hexagonal CaMoO4 (calcium molybdenum oxide) (space group P6_222) by ML-r2SCAN -> static dielectric constant ε_0 8
tetragonal Sr2Al2SiO7 (space group P-42_1m) by ML-r2SCAN -> bulk modulus B 109 GPa
orthorhombic Hf2N2S (space group Immm), substitutional Mn on the Hf site by ML-HSE06 (remark: further charges may be stable) -> E(0/-) - E_VBM 0.3 eV
monolayer bismuth selenide/Pt3Sn(111) interface by ML-r²SCAN+rVV10 -> unrelaxed work of adhesion 0.8 J/m^2